Estimates for ideal, clean interfaces

- ZrRh3(110) [Pm-3m] on CaGeN2(001) [I-42d]: surrogate r2SCAN+rVV10 (remark: this method failed a lab check: work of separation) work of separation (WoS) 3 J/m2
- Ni(111) [Fm-3m] on ZrSi2(010) [Cmcm]: surrogate r2SCAN+rVV10 work of separation (WoS) 4.8 J/m2
- R-3m Bi2GeTe4(0001) on Fm-3m SrSe(100): surrogate r2SCAN+rVV10 work of separation (WoS) 0.3 J/m2
- Ni(111) [Fm-3m] on HfC(100) [Fm-3m]: surrogate r2SCAN+rVV10 work of separation (WoS) 2.8 J/m2